{"formula": "Ag4Cu4Sr3", "sg": "Immm", "xc": "ML-DFT-r2SCAN", "ratio of absorption cross-section to particle volume for a small sphere suspended in water at wavelengths of 400 to 700 nm [μm²/μm³]": 31}